Task: estimate the ML-HSE06+SOC result for the Ga0.6875In0.3125Sb/Mg0.6875Cd0.3125Se interface on AlSb(110) (remark: this method failed a lab check).
Answer: band offset VBM(first layer) − VBM(second layer) 2.09 eV

Q: What does ML-HSE06+SOC give for the CdSe/CdTe0.625S0.375 interface on CdTe(110) (remark: this method failed a lab check)?
A: The band offset VBM(first layer) − VBM(second layer) is -0.33 eV.

Q: What does ML-HSE06+SOC give for Zn0.125Cd0.625Mg0.25Te/In0.5Ga0.5Sb on In0.9375Ga0.0625Sb(001) (remark: this method failed a lab check)?
A: The band offset VBM(first layer) − VBM(second layer) is -0.91 eV.

Task: estimate the ML-HSE06+SOC result for the Mg0.0625Zn0.9375Se/In0.5Al0.1875Ga0.3125As interface on InP(001) (remark: this method failed a lab check).
Answer: band offset VBM(first layer) − VBM(second layer) -0.70 eV

Q: What does ML-HSE06+SOC give for Si0.3125Ge0.6875/In0.0625Ga0.9375As0.8125P0.1875 on Ge(110) (remark: this method failed a lab check)?
A: The band offset VBM(first layer) − VBM(second layer) is 0.43 eV.

Task: estimate the ML-HSE06+SOC result for GaAs/In0.1875Al0.0625Ga0.75As on Ge(110) (remark: this method failed a lab check).
Answer: band offset VBM(first layer) − VBM(second layer) -0.07 eV

Q: What does ML-HSE06+SOC give for the Cd0.6875Hg0.3125S/Mg0.75Hg0.25Se interface on CdS(110) (remark: this method failed a lab check)?
A: The band offset VBM(first layer) − VBM(second layer) is -0.04 eV.

Task: estimate the ML-HSE06+SOC result for the AlSb0.6875As0.3125/In0.125Ga0.875As0.625Sb0.375 interface on In0.375Ga0.625P(110) (remark: this method failed a lab check).
Answer: band offset VBM(first layer) − VBM(second layer) -0.16 eV

Q: What does ML-HSE06+SOC give for the InAs/CdSe0.375S0.625 interface on In0.75Ga0.25P(001) (remark: this method failed a lab check)?
A: The band offset VBM(first layer) − VBM(second layer) is 1.25 eV.

Q: What does ML-HSE06+SOC give for the Ge0.4375Si0.5625/AlP0.5As0.5 interface on Ge0.96875Sn0.03125(001) (remark: this method failed a lab check)?
A: The band offset VBM(first layer) − VBM(second layer) is 0.88 eV.

Q: What does ML-HSE06+SOC give for the Ga0.375Al0.625As/AlP0.5625As0.4375 interface on GaSb(001) (remark: this method failed a lab check)?
A: The band offset VBM(first layer) − VBM(second layer) is 0.29 eV.

Q: What does ML-HSE06+SOC give for the InP0.75As0.25/In0.625Al0.0625Ga0.3125As interface on InP(001) (remark: this method failed a lab check)?
A: The band offset VBM(first layer) − VBM(second layer) is -0.27 eV.

Task: estimate the ML-HSE06+SOC result for the In0.125Al0.6875Ga0.1875As0.5625P0.4375/In0.1875Ga0.8125As0.8125P0.1875 interface on Si0.25Ge0.75(001) (remark: this method failed a lab check).
Answer: band offset VBM(first layer) − VBM(second layer) -0.56 eV

Q: What does ML-HSE06+SOC give for the CdSe0.5625S0.4375/In0.25Al0.375Ga0.375As interface on In0.625Al0.375As(001) (remark: this method failed a lab check)?
A: The band offset VBM(first layer) − VBM(second layer) is -0.92 eV.

Q: What does ML-HSE06+SOC give for the Hg0.125Mg0.875Se0.25Te0.75/Hg0.375Cd0.625S0.25Te0.75 interface on Hg0.625Mg0.375Te(001) (remark: this method failed a lab check)?
A: The band offset VBM(first layer) − VBM(second layer) is -0.57 eV.

Q: What does ML-HSE06+SOC give for the Ga0.625In0.375As/AlP0.6875As0.3125 interface on InP(001) (remark: this method failed a lab check)?
A: The band offset VBM(first layer) − VBM(second layer) is 0.56 eV.

Q: What does ML-HSE06+SOC give for the Ga0.3125In0.6875P/Al0.6875In0.3125P interface on InP(001) (remark: this method failed a lab check)?
A: The band offset VBM(first layer) − VBM(second layer) is 0.19 eV.

Q: What does ML-HSE06+SOC give for the Ga0.9375Al0.0625As/InP interface on GaAs(110) (remark: this method failed a lab check)?
A: The band offset VBM(first layer) − VBM(second layer) is 0.18 eV.

Q: What does ML-HSE06+SOC give for the GaAs/Ga0.375In0.625P interface on In0.6875Al0.3125P(110) (remark: this method failed a lab check)?
A: The band offset VBM(first layer) − VBM(second layer) is 0.50 eV.

Task: estimate the ML-HSE06+SOC result for Si0.21875Ge0.78125/Si0.28125Ge0.71875 on Si(001) (remark: this method failed a lab check).
Answer: band offset VBM(first layer) − VBM(second layer) 0.07 eV

Q: What does ML-HSE06+SOC give for the CdSe0.8125S0.1875/In0.1875Al0.8125As0.375Sb0.625 interface on InP(001) (remark: this method failed a lab check)?
A: The band offset VBM(first layer) − VBM(second layer) is -1.19 eV.

Q: What does ML-HSE06+SOC give for the Zn0.25Cd0.75S0.3125Te0.6875/CdTe0.5Se0.5 interface on CdSe0.6875Te0.3125(001) (remark: this method failed a lab check)?
A: The band offset VBM(first layer) − VBM(second layer) is 0.07 eV.

Q: What does ML-HSE06+SOC give for the InP/In0.125Al0.625Ga0.25As0.3125Sb0.6875 interface on InP(001) (remark: this method failed a lab check)?
A: The band offset VBM(first layer) − VBM(second layer) is -0.84 eV.

Task: estimate the ML-HSE06+SOC result for the Cd0.625Zn0.375Se/Cd0.4375Mg0.5625S0.25Se0.75 interface on InP(001) (remark: this method failed a lab check).
Answer: band offset VBM(first layer) − VBM(second layer) 0.54 eV

Q: What does ML-HSE06+SOC give for GaAs/Al0.75Ga0.25Sb on GaSb(110) (remark: this method failed a lab check)?
A: The band offset VBM(first layer) − VBM(second layer) is -0.02 eV.

Task: estimate the ML-HSE06+SOC result for Al0.3125Ga0.6875As/In0.125Al0.875P on GaAs(001) (remark: this method failed a lab check).
Answer: band offset VBM(first layer) − VBM(second layer) 0.70 eV

Q: What does ML-HSE06+SOC give for the In0.75Al0.25As0.3125P0.125Sb0.5625/Hg0.3125Cd0.4375Mg0.25Te interface on Zn0.3125Mg0.6875Te(001) (remark: this method failed a lab check)?
A: The band offset VBM(first layer) − VBM(second layer) is 0.30 eV.

Q: What does ML-HSE06+SOC give for Zn0.5Cd0.5Se/In0.375Al0.375Ga0.25As on GaSb(001) (remark: this method failed a lab check)?
A: The band offset VBM(first layer) − VBM(second layer) is -0.70 eV.

Q: What does ML-HSE06+SOC give for AlP/GaAs0.5P0.5 on GaAs(001) (remark: this method failed a lab check)?
A: The band offset VBM(first layer) − VBM(second layer) is -0.77 eV.

Task: estimate the ML-HSE06+SOC result for the Cd0.25Mg0.75S0.9375Se0.0625/Ge0.71875Si0.28125 interface on GaAs(001) (remark: this method failed a lab check).
Answer: band offset VBM(first layer) − VBM(second layer) -2.28 eV

Q: What does ML-HSE06+SOC give for the InP/Ga0.625In0.375As interface on GaAs(001) (remark: this method failed a lab check)?
A: The band offset VBM(first layer) − VBM(second layer) is -0.44 eV.

Q: What does ML-HSE06+SOC give for the Al0.1875Ga0.8125P0.5625Sb0.4375/CdSe interface on GaSb(001) (remark: this method failed a lab check)?
A: The band offset VBM(first layer) − VBM(second layer) is 1.13 eV.